Estimated by a model fitted to DFT

With ML-estimated HSE06, we obtain for the 1NN complex of Al on the In sublattice with one P atom in place of a host O atom in bixbyite In2O3 (remark: shallow levels aren't counted) a transition level above valence band (+1/-1) of 2.36 eV.
With estimated HSE06, we obtain for substitutional Si on the O site and the W_Hf substitutional defect side by side in monoclinic HfO2 (remark: shallow levels aren't counted) a transition level above valence band (0/-1) of 3.64 eV.
Calculations on F at a site normally held by O and the N-on-O substitution side by side in wurtzite ZnO (P63mc) with ML-estimated HSE06 (remark: shallow levels aren't counted) yield a position of the +4/+1 level above the VBM of 0.04 eV.
With estimated HSE06, we obtain for Ru substituting for Si directly beside Bi at a site normally held by Si in diamond cubic Si (Fd-3m) (remark: shallow levels aren't counted) a 0/-1 charge-state transition energy above the VBM of 1 eV.
Calculations on a single Ba atom replacing Zr paired with Sr occupying one Zr site at nearest-neighbour distance in monoclinic ZrO2 with ML-estimated HSE06 (remark: shallow levels aren't counted) yield a 0/-2 thermodynamic level (from VBM) of 1.59 eV.
With surrogate HSE06, we obtain for In on Mg's site next to Ni on Mg's site in rock-salt MgO (remark: shallow levels aren't counted) a -1/-2 level relative to the VBM of 6.43 eV.
Calculations on the Al_Ge-Mn_i pair in diamond-cubic Ge (Fd-3m) with ML-estimated HSE06 (remark: shallow levels aren't counted) yield an energy of the +1/0 transition above the valence band top of 0.53 eV.
Calculations on Re substituting for La next to Zr on the La site in hexagonal La2O3 (P-3m1) with ML-HSE06 (remark: shallow levels aren't counted) yield a -2/-3 level, VBM-referenced of 4.89 eV.
With ML-HSE06, we obtain for a complex of Ga at an Al site and a Co atom at an interstitial site in α-Al2O3 (R-3c) (remark: shallow levels aren't counted) a -1/-2 level relative to the VBM of 7.91 eV.
Calculations on the Be-on-Zr substitution paired with substitutional N on the O site at nearest-neighbour distance in HfZrO4 (Pc) (an ordered alloy) with ML-estimated HSE06 (remark: shallow levels aren't counted) yield a +1/0 ionization level above the VBM of 2.53 eV.
With ML-estimated HSE06, we obtain for the F_O substitutional defect as a nearest neighbour of Ba at a site normally held by Si in sinoite (Si2N2O) (remark: shallow levels aren't counted) a thermodynamic charge transition level (+2/+1) from the valence band of 0.11 eV.
Calculations on a complex of Y on the B sublattice and one N atom in place of a host As atom at nearest-neighbour separation in cubic BAs (F-43m) with ML-HSE06 (remark: shallow levels aren't counted) yield a 0/-1 ionization level above the VBM of 1.58 eV.
Calculations on the Be_Ti-O_Sr complex in tetragonal SrTiO3 with estimated HSE06 (remark: shallow levels aren't counted) yield a thermodynamic +2/0 level above the valence band of 0.91 eV.
With ML-predicted HSE06, we obtain for C on N's site next to In on Al's site in wurtzite AlN (remark: shallow levels aren't counted) a E(+4/+3) − E_VBM of 0.32 eV.
Calculations on Bi on C's site next to Ni on Si's site in 4H-SiC (P63mc) with ML-estimated HSE06 (remark: shallow levels aren't counted) yield a +2/+1 charge-state transition energy above the VBM of 0.25 eV.
With surrogate HSE06, we obtain for the Li_i defect adjacent to Ga occupying one Si site in zircon, ZrSiO4 (remark: shallow levels aren't counted) a transition level above valence band (+1/0) of 0.36 eV.